Estimates, from a fitted model

For each compound: ML-estimated T_m [K]; ML-estimated Debye temperature [K]
Mn₆Mg₃P₄O₃₄ is 730, 375
Zr2Co2GeC2 is 2000, 472
InGd₂SbP₂ is 1500, 254
NCl3 (P63) is 190, 158
Fe2Lu5 (C2/c) is 1200, 190
Mg₂HfO₄ is 2400, 548
Pb₄TlRb₆Br₅Cl₁₀ is 740, 136
La₄S₃ is 2000, 244